Learned estimates of DFT results for materials that may not exist (not first-principles results)

When the Na<sub>2</sub>Li<sub>8</sub>U<sub>11</sub>W<sub>2</sub>O<sub>44</sub> (112) surface (P-1, triclinic) is calculated with ML-r2SCAN, the surface energy is 0.58 J/m².

We ran ML-r2SCAN on TaPd<sub>2</sub>Au<sub>6</sub> (C2/m, monoclinic) and found that its energy of formation is -0.13 eV per atom.